Surrogate-model predictions

## R-3 Mo3Te4(01-12) on P63/mmc Tc(0001)
estimated r2SCAN+rVV10 results
interfacial work of separation: 1.55 J/m²